ML-r²SCAN predicts that Br in the Al matrix (T = 450 K) has an intergranular segregation free energy of -1.65 eV.
ML-r²SCAN gives Pd in Co at 550 K an intergranular segregation free energy of -0.31 eV.
ML-r²SCAN gives Mo in Ru at 700 K an intergranular segregation free energy of -0.15 eV.
ML-r²SCAN gives As in the Ti matrix (T = 400 K) an intergranular segregation free energy of -0.48 eV.
ML-r²SCAN gives Ru in the Al matrix (T = 900 K) an intergranular segregation free energy of -0.47 eV.
ML-r²SCAN predicts that Mg in the Ru matrix (T = 850 K) has an intergranular segregation free energy of -0.56 eV.
ML-r²SCAN predicts that carbon in hexagonal close-packed cobalt at 750 K has an intergranular segregation free energy of -0.55 eV.
ML-r²SCAN gives Cr in the Rh matrix (T = 850 K) an intergranular segregation free energy of -0.11 eV.
ML-r²SCAN gives K in the Ag matrix (T = 650 K) an intergranular segregation free energy of -0.81 eV.
ML-r²SCAN predicts that Ir in Mo at 650 K has an intergranular segregation free energy of -1.27 eV.
ML-r²SCAN predicts that Pd in the Ti matrix (T = 500 K) has an intergranular segregation free energy of -0.33 eV.
ML-r²SCAN gives Sr in Ir at 700 K an intergranular segregation free energy of -2.28 eV.